# ML estimates for materials that may not exist (not calculations)

With ML-r²SCAN+rVV10, we obtain for CuVTl2Cs4Te3Se5 [C2/c] a mh of 2.62 mₑ.
Calculations on WGd2O6 [P2_12_12_1] with ML-r²SCAN+U yield a shear modulus of 62 GPa.
With an ML model of a dielectric-dependent hybrid+SOC, we obtain for the junction between CaZr0.5Sn0.5O3 and KTa0.75Nb0.25O3 grown on Ca0.5Pb0.5SnO3(001) (remark: this method failed a lab check) an Ev(CaZr0.5Sn0.5O3) - Ev(KTa0.75Nb0.25O3) of -0.60 eV.
With ML-r²SCAN with HSE06 band edges, we obtain for an iridium interstitial (Ir_i) in Rb2Li2Ca2H19Ir3 [P3_1] (remark: further charges may be stable) a transition level ε(+1/0) measured from the VBM of 2.37 eV.
With ML-DFT-r2SCAN, we obtain for Pd4LaBa3 [P2_1/m] a predicted VBM–CBM gap of 0.00 eV.
With ML-DFT-r2SCAN, we obtain for a stack with a mixed oxide of beryllium (75%) and titanium (25%) between amorphous SiO2 and amorphous HfO2 (remark: a learned potential made the glass; this method failed a lab check; the HfO2 is largely crystalline) a threshold voltage shift ΔVth of 0.117 V.
Calculations on KCrTeSe [F-43m] with ML-r²SCAN+rVV10 yield an electron band mass of 0.53 mₑ.
With ML-DFT-r2SCAN, we obtain for Ti9AsSe17 [P3m1] a formation energy from the elements of -1.23 eV atom⁻¹.
With ML-DFT-HSE06, we obtain for Ba3AsBr3 [Pm-3m] a predicted VBM–CBM gap of 1.65 eV.
Calculations on amorphous copper-zirconium (56 at.% Cu and 44 at.% Zr) with ML-DFT-r2SCAN (remark: a learned potential made the glass; the modulus is about 15% above a fully relaxed glass's) yield a Young modulus of 82 GPa.
With ML-r²SCAN+U, we obtain for Ca2Li2Ge2O7 [Ama2] a formation energy from the elements of -2.52 eV atom⁻¹.
Calculations on CaY(BO3)2 [I4] with ML-DFT-r2SCAN yield a plasma frequency ωp of 1.01 eV.
Calculations on a VIr3/diamond(111) Schottky contact with ML-r²SCAN with HSE06 band edges (remark: this method failed a lab check) yield a barrier height ΦBn of 4.28 eV.
With ML-DFT-r2SCAN, we obtain for the (100) facet of GeO [Fm-3m] an ionization potential (IP) of 4.61 eV.
With ML-DFT-r2SCAN, we obtain for CuRbBaF6 [P312] a K0 of 42.4 GPa.
Calculations on a vacancy on the magnesium sublattice (V_Mg) in Mg2AgBSe4 [Cm] with ML-DFT-HSE06 (remark: further charges may be stable) yield a transition level ε(0/−1) measured from the VBM of 0.40 eV.